Machine-learning estimates for materials that may not exist (not calculations)

ML-HSE06+SOC gives In0.5625Ga0.4375As0.125Sb0.875/In0.0625Ga0.9375Sb on GaSb(110) (remark: this method failed a lab check) an electron barrier from the first layer into the second of 0.2 eV.
ML-r2SCAN+rVV10 predicts that the (10-17) face of K6LiSc14As7S14 (No. 146) has a surface energy of 0.7 J/m².
ML-DFT (r2SCAN) predicts that the (111) face of Au2PF3 (No. 132) has a surface energy of 0.1 J/m².
ML-DFT (r2SCAN) predicts that the (10-12) face of CaRa2As2 (No. 164) (from the bulk band edges) has an ionization potential of 2.8 eV.
ML-HSEsol gives Pt3Sn4Se4 (No. 1) an estimated band gap of 0.2 eV.
ML-DFT (r2SCAN) predicts that Mo2N on In2AsP(001) has an interface energy of 0.9 J/m².
an ML model of a dielectric-dependent hybrid+SOC predicts that Ba0.5Pb0.5Sn0.75Ti0.25O3/BiScO3 on LaInO3(001) (remark: this method failed a lab check) has an electron barrier from the first layer into the second of 0.0 eV.
ML-DFT (r2SCAN) gives Re on 3C-SiC(001) an interface energy of 2.2 J/m².
ML-DFT (r2SCAN) gives (B,Yb)O_x-inserted amorphous SiO2/HfO2 (inserted cations: 50% B, 50% Yb) (remark: a learned potential made the glass; this method failed a lab check; the HfO2 is largely crystalline) a threshold shift of -0.20 V.
ML-HSE06+SOC gives the In0.125Ga0.875Sb/Al0.125Ga0.875As heterojunction, pseudomorphic on Al0.5625Ga0.4375As(001) (remark: this method failed a lab check) an electron barrier from the first layer into the second of 0.0 eV.
ML-DFT (r2SCAN) gives the (20-1) face of Y3Cu2Si4 (No. 12) a work function of 3.1 eV.
ML-r2SCAN+rVV10 with HSE06 band edges gives WSi2N4 monolayer contacted by Ni(111) (remark: this method failed a lab check) an electron barrier of 0.8 eV.